Surrogate-model predictions for materials that may not exist

Q: What does ML-r²SCAN+rVV10 with HSE06 band edges give for a Ni3N(0001) [P6322]/Cu2HgSiS4(010) [Pmn21] Schottky contact (remark: this method failed a lab check)?
A: The electron barrier is 0.57 eV.

Task: estimate the ML-r²SCAN+rVV10 with HSE06 band edges result for a NdCd(111) [Pm-3m]/GaN(11-20) [P63mc] Schottky contact (remark: this method failed a lab check; 4f levels left out).
Answer: electron barrier 1.18 eV

Task: estimate the ML-r²SCAN+rVV10 with HSE06 band edges result for an Ag2F(10-10) [P-3m1]/Ca2SiO4(010) [Pnma] Schottky contact, lattice match 2 (remark: this method failed a lab check).
Answer: electron barrier 3.38 eV

Q: What does ML-r²SCAN+rVV10 with HSE06 band edges give for a Hf3Ge2(111) [P4/mbm]/BiTaO4(010) [Pnna] Schottky contact (remark: this method failed a lab check)?
A: The electron barrier is 0.96 eV.

Q: What does ML-r²SCAN+rVV10 with HSE06 band edges give for R-3m PdCoO2(01-12) on R3m MoS2(0001) (remark: this method failed a lab check)?
A: The electron barrier is 0.55 eV.

Task: estimate the ML-r²SCAN+rVV10 with HSE06 band edges result for I4/mcm Cr5B3(101) on F-43m InP(110) (remark: this method failed a lab check).
Answer: electron barrier 0.24 eV

Task: estimate the ML-r²SCAN+rVV10 with HSE06 band edges result for a W(110) [Pm-3n]/BeTe(110) [F-43m] Schottky contact (remark: this method failed a lab check).
Answer: electron barrier 1.31 eV

Task: estimate the ML-r²SCAN+rVV10 with HSE06 band edges result for a CuAl(001) [C2/m]/ZrO2(111) [P21/c] Schottky contact (remark: this method failed a lab check).
Answer: electron barrier 0.87 eV

Q: What does ML-r²SCAN+rVV10 with HSE06 band edges give for Cmcm TiSi2(010) on Fd-3m La2Hf2O7(110) (remark: this method failed a lab check)?
A: The electron barrier is 1.74 eV.

Q: What does ML-r²SCAN+rVV10 with HSE06 band edges give for a Mo(111) [Im-3m]/YN(100) [Fm-3m] Schottky contact (remark: this method failed a lab check)?
A: The electron barrier is -0.20 eV.

Q: What does ML-r²SCAN+rVV10 with HSE06 band edges give for a Ta(100) [Im-3m]/Mg2Ge(111) [Fm-3m] Schottky contact (remark: this method failed a lab check)?
A: The electron barrier is -0.06 eV.

Q: What does ML-r²SCAN+rVV10 with HSE06 band edges give for a Ti(10-10) [P63/mmc]/GeF2(101) [P212121] Schottky contact (remark: this method failed a lab check)?
A: The electron barrier is 2.14 eV.

Task: estimate the ML-r²SCAN+rVV10 with HSE06 band edges result for a ThN(110) [Fm-3m]/InSb(110) [F-43m] Schottky contact (remark: this method failed a lab check).
Answer: electron barrier -0.17 eV

Q: What does ML-r²SCAN+rVV10 with HSE06 band edges give for an Ag(111) [Fm-3m]/GeO2(100) [P42/mnm] Schottky contact (remark: this method failed a lab check)?
A: The electron barrier is -0.20 eV.

Task: estimate the ML-r²SCAN+rVV10 with HSE06 band edges result for Pnma PtGe(101) on I4/mmm OsAl2(001) (remark: this method failed a lab check).
Answer: electron barrier 0.54 eV

Task: estimate the ML-r²SCAN+rVV10 with HSE06 band edges result for a V2AlC(0001) [P63/mmc]/Ba4Sb2O(001) [I4/mmm] Schottky contact (remark: this method failed a lab check).
Answer: electron barrier -0.17 eV